Output of a DFT surrogate for materials that may not exist:

With ML-r2SCAN with HSE06 band edges, we obtain for P on the S site in copper platinum sulfide (CuPt<sub>2</sub>S<sub>4</sub>) (P2/m, no. 10) (remark: further charges may be stable) a (0/-) CTL above the VBM of 0.06 eV.
Calculations on C on N's site in SiN2 (Pa-3) with ML-r2SCAN with HSE06 band edges (remark: further charges may be stable) yield a (0/-) CTL above the VBM of 1.13 eV.
With ML-r2SCAN with HSE06 band edges, we obtain for Al on Sn's site in Ag2Sc2SnS6 (C2/m) (remark: further charges may be stable) a (0/-) CTL above the VBM of 0.08 eV.
With ML-r2SCAN with HSE06 band edges, we obtain for Mg on the Y site in strontium yttrate (Fd-3m, no. 227) (remark: further charges may be stable) a (0/-) CTL above the VBM of 1.19 eV.
Calculations on Zn on Nb's site in LuNbO4 (C2/c) with ML-HSE06 hybrid DFT (remark: further charges may be stable) yield a (0/-) CTL above the VBM of 1.26 eV.
Calculations on Cu vacancy in CuAu31S16 (R-3m) with ML-r2SCAN+rVV10 with HSE06 band edges (remark: further charges may be stable) yield a (0/-) CTL above the VBM of 0.25 eV.
Calculations on an O-site vacancy in CrLaPoO<sub>6</sub> (P-31c, no. 163) with ML-DD-RSH-CAM (remark: further charges may be stable) yield a (0/-) CTL above the VBM of 2.73 eV.
With ML-r2SCAN+rVV10 with HSE06 band edges, we obtain for Zn on the In site in ordered In<sub>0.75</sub>Al<sub>0.25</sub>As (P-43m, no. 215) (remark: further charges may be stable) a (0/-) CTL above the VBM of 0.02 eV.
With ML-DD-RSH-CAM, we obtain for a Cr-site vacancy in bismuth chromium oxide (Bi<sub>14</sub>CrO<sub>24</sub>) (P1, no. 1) (remark: further charges may be stable) a (0/-) CTL above the VBM of 1.98 eV.
With ML-HSE06 hybrid DFT, we obtain for a Rh-on-Sb antisite defect in RhSbS<sub>3</sub> (Pnma, no. 62) (remark: further charges may be stable) a (0/-) CTL above the VBM of 0.60 eV.
With ML-HSE06 hybrid DFT, we obtain for Ti vacancy in Ti2Ir2SnSi (Pm) (remark: further charges may be stable) a (0/-) CTL above the VBM of 0.40 eV.
With ML-r2SCAN+rVV10 with HSE06 band edges, we obtain for F on the O site in palladous nitrate (P2<sub>1</sub>/c, no. 14) (remark: further charges may be stable) a (0/-) CTL above the VBM of 2.08 eV.
With ML-r2SCAN+rVV10 with HSE06 band edges, we obtain for Nb on the Sn site in stannic sulfide (R-3m, no. 166) (remark: further charges may be stable) a (0/-) CTL above the VBM of 2.14 eV.
With ML-HSE06 hybrid DFT, we obtain for C on the N site in ordered Ga<sub>0.25</sub>Al<sub>0.75</sub>N (Pm, no. 6) (remark: further charges may be stable) a (0/-) CTL above the VBM of 1.48 eV.
Calculations on N on the Te site in rhodium tin telluride (RhSnTe) (P2<sub>1</sub>/c, no. 14) with ML-r2SCAN with HSE06 band edges (remark: further charges may be stable) yield a (0/-) CTL above the VBM of 0.18 eV.
Calculations on an Au-on-Sr antisite defect in strontium sodium gold oxide (Sr<sub>4</sub>NaAuO<sub>6</sub>) (Cmcm, no. 63) with ML-r2SCAN with HSE06 band edges (remark: further charges may be stable) yield a (0/-) CTL above the VBM of 1.37 eV.